# Machine-learning estimates for materials that may not exist (not simulated directly)

[ML-DFT (r2SCAN)] La4LuGa3W4O24 (C2, #5): estimated bandgap = 3.40 eV
[ML-DFT (r2SCAN)] BaPdCu2 (P-3m1, #164): bulk resistivity at room temperature = 11.9 μΩ-cm
[ML-DFT (r2SCAN)] SmNi2Sb2 (I4/mmm): Drude plasma frequency = 4.21 eV
[ML-r2SCAN+rVV10 with HSE06 band edges] film of cubic AlP(100) on 4H SiC(10-10): band offset VBM(AlP) − VBM(SiC) = 0.18 eV
[ML-r2SCAN+rVV10] Ta8Co2Te7S (Cmmm, #65), (061)-oriented surface: specific surface energy = 0.25 J m⁻²
[ML-DFT (r2SCAN)] Sc6Fe4Si3S3 (P222_1, #17): incompressibility = 106 GPa
[ML-DFT (r2SCAN)] Mg2MnGe (Fm-3m), (331) surface: work function φ = 3.64 eV
[ML-DFT (r2SCAN)] Pd (Fm-3m, #225), dilute-limit Ag incorporation: solution energy E_sol (elemental solute reference) = -0.01 eV
[ML-r2SCAN+rVV10] fcc Pt(111)/hcp Tl(0001) interface (remark: this method failed a lab check): separation work = 2.57 J m⁻²
[ML-r2SCAN+rVV10] AuAl2TiS5 (Pc, #7): formation energy = -1.11 eV atom⁻¹
[ML-DFT (r2SCAN)] Rh16SiC4 (C2/m, #12): formation energy = -0.06 eV atom⁻¹
[ML-r2SCAN+rVV10] cubic ZrRh3(100)/trigonal Pr2O3(0001) interface (remark: this method failed a lab check): separation work = 1.91 J m⁻²
[ML-DFT (r2SCAN)] KSi4Ag3Ge2O12 (Cmmm) (remark: without LO-TO splitting): ω_max(Γ) = 1160 cm⁻¹
[ML-DFT (r2SCAN)] Ba3V2PtC2N5 (Pm): estimated bandgap = 0.00 eV
[ML-r2SCAN with HSE06's shift] Si0.93Al0.07O1.528N0.291 glass (remark: a learned potential made the glass; this method failed a lab check): estimated optical band gap (Tauc) = 6.12 eV
[ML-DFT (r2SCAN)] V6CoPt (Pm-3, #200): estimated bandgap = 0.00 eV
[ML-r2SCAN+rVV10] MgScP2O2F17 (C2/m, #12): shear modulus μ = 11.7 GPa
[ML-r2SCAN+rVV10] Zr20H24CuS18O8 (P-1, #2), neutral Zr vacancy (V(Zr)), μ_Zr at the Zr-rich limit: E_form = 1.66 eV
[ML-DFT (r2SCAN)] MnFe5B3 (P4/mbm, #127): shear modulus μ = 134 GPa
[ML-DFT (r2SCAN)] Ba8PtAu2In (P3m1, #156): bulk resistivity at room temperature = 109 μΩ-cm
[ML-DFT (r2SCAN)] Cd in Rh at 650 K: segregation free energy at grain boundaries (ΔF_seg) = -0.59 eV
[ML-r2SCAN and r2SCAN+rVV10] GeSb4S7 (P21/m): static k value = 52.8
[ML-DFT (r2SCAN)] ZrCuZn3 (P2_1/m, #11): shear modulus μ = 44.2 GPa
[ML-DFT (r2SCAN)] PbTa2O6 (Pnma, #62): m_h* = 2.29 m₀
[ML-r2SCAN+rVV10 with HSE06 band edges] Cmcm FeAl6(001) on R-3m Ba3P2O8(0001) (remark: this method failed a lab check): barrier height Φ_Bn = 2.41 eV
[ML-DFT (PBEsol)] Cr5Ni5PdRh2 (Imma): bulk resistivity at room temperature = 50 μΩ-cm
[ML-r2SCAN+rVV10] Ba4SbS3 (Pm-3m), (100) surface: specific surface energy = 0.41 J m⁻²
[ML-r2SCAN+rVV10 with HSE06 band edges] NbN(100)/ML InSe junction (remark: this method failed a lab check): barrier height Φ_Bn = 0.27 eV
[ML-DFT (r2SCAN)] glassy Ni69Ti28B3 (remark: a learned potential made the glass): ρ = 7.60 g cm⁻³
[an ML model of a dielectric-dependent hybrid with spin–orbit coupling] KTaO3/SrSnO3 heterojunction, pseudomorphic on Ba0.5Ca0.5TiO3(001) (remark: this method failed a lab check): band offset CBM(SrSnO3) − CBM(KTaO3) = 0.44 eV
[ML-DFT (r2SCAN)] BiFe3P6 (Pnma, #62) (remark: without LO-TO splitting): ω_max(Γ) = 479 cm⁻¹
[ML-r2SCAN+rVV10 with HSE06 band edges] film of cubic ScN(100) on rock-salt NaI(110), lattice match 3: band offset VBM(ScN) − VBM(NaI) = 1.73 eV